Values estimated by a neural network for materials that may not exist.

ML-r²SCAN run on Pd2Ag11Zn7 (P4/mmm) finished: resistivity ρ at 300 K = 7 μΩ cm
ML-PBEsol run on Mn9Rh7 (Pm-3m) finished: resistivity ρ at 300 K = 18 μΩ cm